Values estimated by a neural network for materials that may not exist.

When V2SnB in P63/mmc is calculated with an ML model of the bands' velocities (r²SCAN, with PBEsol's spin-orbit correction), the Drude plasma frequency calculated with r2SCAN is 3.7 eV.

We ran ML-r2SCAN meta-GGA on YCu$_{2}$ZnAl in P4/nmm and found that its Drude plasma energy ħΩ_p is 5.8 eV.